Surrogate-model predictions

Q: What does ML-predicted r²SCAN+rVV10 give for Bi (0001) [R-3m] deposited on LaOF (100) [P4/nmm] (remark: this method failed a lab check: work of separation)?
A: The work of separation is 0.37 J/m².

Task: estimate the ML-predicted r²SCAN+rVV10 result for HfN (100) [Fm-3m] deposited on ZrSe2 (0001) [P-3m1] (remark: this method failed a lab check: work of separation).
Answer: work of separation 1.57 J/m²

Q: What does ML-predicted r²SCAN+rVV10 give for Bi4Se3 (0001) [R-3m] deposited on ErMg (100) [Pm-3m]?
A: The work of separation is 3.04 J/m².

Task: estimate the ML-predicted r²SCAN+rVV10 result for YB4 (110) [P4/mbm] deposited on CuAl (10-1) [C2/m].
Answer: work of separation 3.5 J/m²

Q: What does ML-predicted r²SCAN+rVV10 give for LaPt2 (110) [Fd-3m] deposited on CoSi2 (110) [Fm-3m]?
A: The work of separation is 3.25 J/m².

Q: What does ML-predicted r²SCAN+rVV10 give for Cr (110) in contact with YB-terminated aluminium diboride-type YB2 (11−21) (remark: this method has passed no lab check, and failed one on pairs that react)?
A: The work of separation is 4.05 J/m².

Task: estimate the ML-predicted r²SCAN+rVV10 result for K2MgH4 (001) [I4/mmm] deposited on ScAlO3 (100) [Pnma].
Answer: work of separation 0.69 J/m²

Q: What does ML-predicted r²SCAN+rVV10 give for AgMg (110) in contact with rock salt-type CaO (001) (remark: this method failed a lab check: a work of adhesion's change between two substrates)?
A: The work of separation is 0.69 J/m².

Q: What does ML-predicted r²SCAN+rVV10 give for Na (110) [Im-3m] deposited on SrTl (110) [Pm-3m]?
A: The work of separation is 0.81 J/m².

Q: What does ML-predicted r²SCAN+rVV10 give for TiSb2 (110) [I4/mcm] deposited on Y2C (10-14) [R-3m]?
A: The work of separation is 1.96 J/m².

Q: What does ML-predicted r²SCAN+rVV10 give for Pnnm Pd2B(110) on Pm-3m ScPt(110)?
A: The work of separation is 2.63 J/m².

Q: What does ML-predicted r²SCAN+rVV10 give for ZrSi (010) [Cmcm] deposited on BiOI (001) [P4/nmm] (remark: this method failed a lab check: work of separation)?
A: The work of separation is 0.24 J/m².

Task: estimate the ML-predicted r²SCAN+rVV10 result for ThNi2 (10-11) [P6/mmm] deposited on Ti3AlC (111) [Pm-3m].
Answer: work of separation 3.77 J/m²

Task: estimate the ML-predicted r²SCAN+rVV10 result for Pb (110) [Fm-3m] deposited on NbGa3 (101) [I4/mmm].
Answer: work of separation 1.7 J/m²

Q: What does ML-predicted r²SCAN+rVV10 give for Sn (101) [I4_1/amd] deposited on Ti8C5 (01-15) [R-3m]?
A: The work of separation is 2.74 J/m².

Task: estimate the ML-predicted r²SCAN+rVV10 result for Si (110) [Fd-3m] deposited on MgTiO3 (01-12) [R-3].
Answer: work of separation 1.58 J/m²